A fitted model's guesses (not calculations)

With ML-r2SCAN+rVV10, we obtain for W3MoSe4S4 [P-6m2] (at 300 K) a lattice thermal conductivity κ_pure of isotopically pure material of 81 W m-1 K-1.

With ML-r2SCAN with hybrid band edges, we obtain for GaN with an a-Ti0.6Al0.4O1.31N0.33 overlayer (remark: a learned potential made the glass; this method failed a lab check) a conduction band offset (Ti0.6Al0.4O1.31N0.33 minus GaN) of 0.7 eV.

Calculations on the Al3Os/a-SiO2 interface with ML-r²SCAN (remark: a learned potential made the glass; this method failed a lab check) yield an effective metal work function of 3.9 eV.

Calculations on Zr2WO7 [P1] with ML-r²SCAN yield a formation enthalpy of -3.1 eV/atom.

With ML-r2SCAN+rVV10 with HSE06 band edges, we obtain for HgCdTe2(100) [P-4m2] [zincblende (110)] deposited on Cu2GeSe3(010) [Cc] a valence band offset ΔEv (positive if lower in Cu2GeSe3) of -0.1 eV.

With ML-r²SCAN, we obtain for the a-SiO2/a-HfO2 heterostructure with a ternary oxide interlayer of 75 cation% Ti and 25 cation% Sr (remark: a learned potential made the glass; this method failed a lab check; the HfO2 is largely crystalline) a threshold voltage shift of -0.39 V.

Calculations on Pd3Mn on amorphous SiO2 with ML-r²SCAN (remark: a learned potential made the glass; this method failed a lab check) yield an effective metal work function of 4.6 eV.

With ML-r²SCAN, we obtain for tetragonal ordered Mg0.5Cd0.5Bi [P4/mmm] an electron-phonon resistivity at 300 K of 26 μΩ-cm.